Surrogate-model predictions

With surrogate HSE06, we obtain for a nearest-neighbor pair of Sr in place of one Hf atom and Si substituting for Zr in HfZrO4 (space group Pc) (an ordered alloy) a Fermi-level-dependent binding energy at mid-gap of 0.79 eV.

Calculations on the Ti-on-Hf substitution next to the Be_i defect in HfO2 (space group Pca21) with surrogate HSE06 yield an energy lowering upon pairing, Ti_Hf(-2) + Be_i(0) → Ti_Hf–Be_i(-2) of 0.44 eV.

Calculations on zinc on the aluminum site next to the aluminum vacancy in θ-Al2O3 with ML-estimated HSE06 yield a binding energy at E_F = mid-gap of -1.31 eV.

Calculations on a defect pair of vanadium at an interstitial site and a platinum-for-silicon substitution in beta-silicon carbide with ML-HSE06 yield a binding energy (positive if they attract) (Pt_Si(-1) + vanadium_i(0) → Pt_Si–vanadium_i(-1)) of 2.42 eV.

With estimated HSE06, we obtain for an extra H atom between lattice sites immediately neighbouring Li at an interstitial site in wurtzite GaN a binding energy (positive if they attract) (H_i(-1) + Li_i(+1) → H_i–Li_i(0)) of 1.02 eV.

With surrogate HSE06, we obtain for the Pt-on-Si substitution as a nearest neighbour of the Mn interstitial in diamond cubic Si a charge-conserving binding energy for Pt_Si(0) + Mn_i(+1) → Pt_Si–Mn_i(+1) of 1.27 eV.

With surrogate HSE06, we obtain for the Mo_Ge-Y_Ge pair in rutile GeO2 a fixed-charge binding energy for Mo_Ge(+1) + Y_Ge(-1) → Mo_Ge–Y_Ge(0) of 0.66 eV.

Calculations on a complex of carbon replacing a nitrogen atom and a Na_i interstitial in wurtzite AlN with ML-estimated HSE06 yield a E_B (neutral) of 4.83 eV.

Calculations on N at a site normally held by O as a nearest neighbour of an interstitial O atom in β-Ga2O3 (space group C2/m) with surrogate HSE06 yield a defect-pair binding energy for N_O(-1) + O_i(-2) → N_O–O_i(-3) of -0.59 eV.

Calculations on W on Zr's site next to interstitial Cu in monoclinic ZrO2 with ML-estimated HSE06 yield a binding energy (positive if they attract) (W_Zr(-1) + Cu_i(-1) + e⁻ → W_Zr–Cu_i(-3)) of 0.58 eV.

With ML-predicted HSE06, we obtain for the H_i defect immediately neighbouring Ti on the Y sublattice in cubic Y2O3 (space group Ia-3) a neutral-state association energy of 2.72 eV.

With ML-estimated HSE06, we obtain for a Ge atom occupying a La site paired with substitutional N on the O sublattice in hexagonal La2O3 a neutral complex dissociation energy of 2.66 eV.

With ML-estimated HSE06, we obtain for Si on the Sn sublattice immediately neighbouring substitutional In on the Sn site in rutile SnO2 (space group P42/mnm) an energy gain upon In_Sn(0) + Si_Sn(+1) → In_Sn–Si_Sn(+1) of 0.64 eV.

With ML-predicted HSE06, we obtain for a nearest-neighbor pair of an extra, interstitial H atom and Ge substituting for B in cubic BN a neutral-state association energy of 3.48 eV.

Calculations on C on O's site next to Sc on Si's site in alpha-quartz SiO2 with ML-HSE06 yield a fixed-charge binding energy (q = +1) of 3.95 eV.

Calculations on Te on Ge's site next to Zn on Ge's site in diamond-cubic Ge (space group Fd-3m) with ML-estimated HSE06 yield a Fermi-level-dependent binding energy at mid-gap of 1.45 eV.